Estimated by a model fitted to DFT

Fm-3m Ag(100) on P-3m1 Ge2As2Te5(0001); surrogate r²SCAN+rVV10 (remark: this method failed a lab check: work of separation); ideal work of separation 1 J/m2
film of hexagonal NbN(101̄0) on tetragonal BaSe₃(100); surrogate r²SCAN+rVV10 (remark: this method failed a lab check: work of separation); ideal work of separation 0.36 J/m2